compound & symmetry & functional & remark & estimated E$_{gap}$ [eV] \\
\hline
Cs$_{2}$UO$_{2}$Br$_{4}$ & P2$_{1}$/c & ML-HSE06 & - & 3.41 \\
MgTa4InO7 & P1 & ML-HSE06 & - & 0.17 \\
KGd$_{2}$FeS$_{2}$O$_{11}$ & C2/m & an ML model of an optimally tuned hybrid with spin-orbit coupling & - & 5.14 \\
NbTmO4 & I41/a & ML-HSE06 & 4f levels left out & 5.40 \\